Estimated by a model fitted to DFT

At the ML-r²SCAN+rVV10 level, Fd-3m YNi2(111) on Fm-3m YSb(100) shows a work per unit area to separate the interface into two free surfaces of 1.9 J/m².
According to ML-r²SCAN+rVV10, WB (001)/Ta2Se3 (10-1) has a work per unit area to separate the interface into two free surfaces of 1 J/m².
At the ML-r²SCAN+rVV10 level, Cd (0001)/TlBr (100) (remark: this method failed a lab check: work of separation) shows a work per unit area to separate the interface into two free surfaces of 0.3 J/m².
According to ML-r²SCAN+rVV10, WN (10-10)/NiS (02-21) has a work per unit area to separate the interface into two free surfaces of 0.8 J/m².